Surrogate-model predictions

- K<sub>3</sub>AuO (110) deposited on K<sub>2</sub>Se<sub>3</sub> (100): ML-r2SCAN+rVV10 work of separation 0.6 J/m²
- SrTiO<sub>3</sub> (100) deposited on SrSe (100): ML-r2SCAN+rVV10 work of separation 0.7 J/m²
- Ru (10-10) deposited on RbSmSe<sub>2</sub> (10-14): ML-r2SCAN+rVV10 (remark: this method failed a lab check: work of separation) work of separation 1.8 J/m²
- Fd-3m TiW(100) [bcc (100)] on Pnma CaSc2O4(001): ML-r2SCAN+rVV10 (remark: this method failed a lab check: work of separation) work of separation 2.3 J/m²
- Y<sub>3</sub>Ge<sub>4</sub> (001) deposited on Sn (100): ML-r2SCAN+rVV10 work of separation 1.4 J/m²
- Nd<sub>2</sub>O<sub>2</sub>Se (0001) deposited on KMgF<sub>3</sub> (100): ML-r2SCAN+rVV10 work of separation 0.8 J/m²
- SrWO<sub>4</sub> (112) deposited on YF<sub>3</sub> (101): ML-r2SCAN+rVV10 work of separation 1.2 J/m²
- HfB<sub>2</sub> (11-20) deposited on Pd<sub>3</sub>Te<sub>2</sub> (110): ML-r2SCAN+rVV10 work of separation 2.9 J/m²
- NdCd (110) deposited on La<sub>2</sub>Hf<sub>2</sub>O<sub>7</sub> (110): ML-r2SCAN+rVV10 (remark: this method failed a lab check: work of separation) work of separation 1.1 J/m²
- NiS (02-21) deposited on Ni (100): ML-r2SCAN+rVV10 work of separation 2.9 J/m²
- Pd (111)/Ti-terminated Ti<sub>3</sub>AlC<sub>2</sub> (0001) (312 MAX structure): ML-r2SCAN+rVV10 (remark: this method has passed no lab check, and failed one on pairs that react) work of separation 5.6 J/m²
- Nb<sub>4</sub>O<sub>5</sub> (201) deposited on cubic ZrO<sub>2</sub> (111): ML-r2SCAN+rVV10 (remark: this method failed a lab check: work of separation) work of separation 1.4 J/m²
- V<sub>3</sub>S (110) deposited on ThGe (100): ML-r2SCAN+rVV10 work of separation 2.4 J/m²
- Ir (001)/Mo<sub>2</sub>N (001) (anti-anatase structure): ML-r2SCAN+rVV10 (remark: this method has passed no lab check, and failed one on pairs that react) work of separation 4.6 J/m²
- Pnma PtGe(011) on Pnnm Ti2Se(010): ML-r2SCAN+rVV10 work of separation 2.9 J/m²
- Ta<sub>2</sub>Se (001) deposited on LaH<sub>2</sub> (111): ML-r2SCAN+rVV10 work of separation 1.2 J/m²
- YbSi<sub>2</sub> (10-11) deposited on ScSe (100): ML-r2SCAN+rVV10 work of separation 1.1 J/m²
- VNi<sub>3</sub> (001) deposited on Cu<sub>3</sub>Au (100): ML-r2SCAN+rVV10 work of separation 4.2 J/m²
- Pt<sub>2</sub>Si (101) deposited on TeO<sub>3</sub> (01-12): ML-r2SCAN+rVV10 (remark: this method failed a lab check: work of separation) work of separation 2.3 J/m²
- RuAl (110) deposited on Y<sub>3</sub>Ge<sub>5</sub> (001): ML-r2SCAN+rVV10 work of separation 3.1 J/m²
- CuS (0001) deposited on Nb<sub>21</sub>S<sub>8</sub> (110): ML-r2SCAN+rVV10 work of separation 4.3 J/m²
- Zr<sub>3</sub>Al<sub>3</sub>C<sub>5</sub> (0001) deposited on Li<sub>3</sub>As (0001): ML-r2SCAN+rVV10 (remark: this method failed a lab check: work of separation) work of separation 1 J/m²
- TiTe<sub>2</sub> (0001) deposited on Zr<sub>2</sub>Se (110): ML-r2SCAN+rVV10 work of separation 1.8 J/m²
- Ti<sub>3</sub>O (10-11) deposited on Ba<sub>2</sub>SnO<sub>4</sub> (001): ML-r2SCAN+rVV10 (remark: this method failed a lab check: work of separation) work of separation 1.8 J/m²